Learned estimates of DFT results (not calculations).

[ML-r2SCAN with hybrid band edges] a-Nd0.9Ga0.1O1.5/InAs heterojunction (remark: a learned potential made the glass; this method failed a lab check; 4f levels left out): electron barrier = 3.04 eV